{"formula": "Tl2LiVS4", "sg": "P-1", "xc": "ML-r2SCAN+rVV10", "vibrational free energy (600 K) [meV/atom]": -181}